These calculated values have been blurred a little, so none is exact

compound & symmetry & system & theory & remark & result \\
\hline
hexagonal GaN & - & Be at a site normally held by Ga with a single Ca atom replacing Ga as its nearest neighbour & approximate HSE06 & - & binding energy (positive if they attract) (Be_Ga(0) + Ca_Ga(0) → Be_Ga–Ca_Ga(0)) 1.23 eV \\
InGaZnO4 & P2/m & Mg_Zn-Sn_In pair, an ordered alloy & approximate HSE06 & - & E_B (neutral) 0.7 eV \\
β-Ga2O3 & - & In atom occupying a Ga site next to a Li interstitial & approximate HSE06 & - & pair binding energy (In_Ga(0) + Li_i(+1) → In_Ga–Li_i(+1)) 0.18 eV \\
bixbyite Sc2O3 & - & nearest-neighbour pair of the F-on-O substitution and the O vacancy & approximate HSE06 & - & binding energy of the pair in charge state 0 0.27 eV \\
zinc-blende InP & - & nearest-neighbor pair of Zn at an In site and substitutional Mg on the In sublattice & approximate HSE06 & - & complex binding energy, Mg_In(-1) + Zn_In(-1) → Mg_In–Zn_In(-2) -0.3 eV \\
α-Al2O3 & R-3c & V_O defect next to Hf at a site normally held by Al & approximate HSE06 & - & fixed-charge binding energy (q = -1) 2.61 eV \\
SiGe, ordered as zinc blende (the real alloy is random) & - & vacant Ge site as a nearest neighbour of interstitial F & approximate HSE06 & v_Ge–F_i can rearrange into a lower defect; v_Ge(-1) can rearrange into a lower defect; F_i can rearrange into a lower defect & binding energy for v_Ge(-1) + F_i(-1) → v_Ge–F_i(-2) 2.09 eV \\
zinc-blende CdTe & - & nearest-neighbor pair of Na substituting for Cd and Ag substituting for Cd & approximate HSE06 & - & binding energy with the Fermi level at the conduction band's bottom -0.63 eV \\
4H-SiC & - & Si vacancy and B substituting for C on neighbouring sites & approximate HSE06 & B_C–v_Si can rearrange into a lower defect; v_Si can rearrange into a lower defect & binding energy for B_C(+1) + v_Si(0) + 2 h⁺ → B_C–v_Si(+3) 2.65 eV \\
HfO2 & Pca21 & Sc on Hf's site next to a vacancy of O & approximate HSE06 & - & charge-conserving binding energy for Sc_Hf(-1) + v_O(-2) → Sc_Hf–v_O(-3) -0.3 eV \\
HfZrO4 & Pc & substitutional N on the O site immediately neighbouring Y occupying one Zr site, an ordered alloy & approximate HSE06 & - & binding energy for all-neutral constituents 1.66 eV \\
CuAu-I ordered InGaAs2 & P-4m2 & first-neighbour pair formed by an empty As lattice site and one Sn atom in place of a host In atom, an ordered alloy & approximate HSE06 & - & binding energy evaluated at mid-gap 0.04 eV \\
2H-MoS2 & P63/mmc & single H interstitial in the first coordination shell of C occupying one S site & approximate HSE06 & - & binding energy in the neutral charge state 2.65 eV \\
silicon & - & single As atom replacing Si directly beside the P_Si substitutional defect & approximate HSE06 & - & charge-conserving binding energy for As_Si(+1) + P_Si(+1) + 2 e⁻ → As_Si–P_Si(0) -0.01 eV \\
monoclinic ZrO2 & - & Cl_O-Mg_Zr pair & approximate HSE06 & - & complex binding energy for total charge -1 1.6 eV \\
bulk 2H-WS2 & - & C on S's site next to a vacancy of W & approximate HSE06 & - & binding energy (attraction positive) for C_S(0) + v_W(0) → C_S–v_W(0) 1.54 eV \\